Estimates, from a fitted model

For each compound: ML-estimated forbidden gap [electronvolts]; ML-estimated high-frequency permittivity
Cu0.12Ni0.88O: 2.90 5.2
CoIr3O6: 1.39 8.3
SrOHI0.01Cl0.99: 6.27 2.80
CaF4S: 6.15 2.11
Li0.9Ni0.1ScSe2O6: 4.54 3.26
BiOCl0.67I0.33: 2.12 6.4
BiLiSe2: 0.21 12.6
TiS0.3O1.7: 1.85 6.7
NaCr0.01Sc0.99As2O7: 4.75 3.04
As2BiO8Tm: 3.72 4.08
Pr1.96La0.04TeO2: 2.56 6.4
Ge0.2Te0.1Pb0.9Se0.8: 0.47 19.9
AgBiMg2S4: 1.54 8.4
Ti3CdFe8O16: 1.24 5.1
BaSm1.97Tm0.03Ti3O10 [Pnnm]: 3.35 4.95
Sn1.01In0.01Ga0.0098Al0.0002Te: 0.25 43.3
BCo2I2KO3: 3.38 3.28
AgScSe2: 1.35 8.9
Cu0.25Pd0.75P2: 0.77 16.9
Gd0.19Yb1.81Si2O7: 4.16 3.01
K0.1Rb1.9ZrCl4Br2: 3.75 3.00
AsF3O3Sr3: 4.47 2.81
ErH3 [C2/m]: 2.52 6.9
Ce2O2.25S0.75: 2.30 4.61